Estimated by a model fitted to DFT

P6/mmm TaB2(0001) on P63/mmc PtSb(10-10)
functional: estimated r2SCAN+rVV10
work of separation W$_{sep}$: 3.26 J m⁻²

ZrW$_2$ (110)/rhombohedral Ga$_2$O$_3$ (01$\bar{1}$2) interface
functional: estimated r2SCAN+rVV10
remark: this method failed a lab check: work of separation
work of separation W$_{sep}$: 2.96 J m⁻²

Ni$_3$S$_2$ (10$\bar{1}$1)/CuSe$_2$ (101) interface
functional: estimated r2SCAN+rVV10
work of separation W$_{sep}$: 0.9 J m⁻²

Ir (110)/MgSiAs$_2$ (001) interface
functional: estimated r2SCAN+rVV10
remark: this method failed a lab check: work of separation
work of separation W$_{sep}$: 3.42 J m⁻²